Estimates for ideal, clean interfaces

With ML-predicted r²SCAN+rVV10, we obtain for C2221 Y3TaO7(110) on R-3m YOF(0001) a work of separation W_sep of 1.8 J m-2.

With ML-predicted r²SCAN+rVV10, we obtain for the orthorhombic Cu₂SnTe₃(101)/trigonal Sm₂O₂S(0001) interface (remark: this method failed a lab check: work of separation) a work of separation W_sep of 0.5 J m-2.

With ML-predicted r²SCAN+rVV10, we obtain for the orthorhombic BaPd(010)/orthorhombic NbB(010) interface a work of separation W_sep of 2.1 J m-2.

With ML-predicted r²SCAN+rVV10, we obtain for the hexagonal Pt₂Si₃(101̄0)/orthorhombic ZrPtGe(100) interface a work of separation W_sep of 3.5 J m-2.

Calculations on the hexagonal WC(101̄0)/tetragonal WSi₂(101) interface with ML-predicted r²SCAN+rVV10 yield a work of separation W_sep of 3.9 J m-2.

Calculations on the tetragonal CuAu(001)/orthorhombic Cs₂Se₃(010) interface with ML-predicted r²SCAN+rVV10 (remark: this method failed a lab check: work of separation) yield a work of separation W_sep of 1.2 J m-2.

Calculations on the rhombohedral Ni₃S₂(101̄1)/L10 NbIr(101) interface with ML-predicted r²SCAN+rVV10 yield a work of separation W_sep of 2.7 J m-2.

Calculations on the fcc Ag(110)/orthorhombic ScGe₂(021) interface with ML-predicted r²SCAN+rVV10 yield a work of separation W_sep of 1.9 J m-2.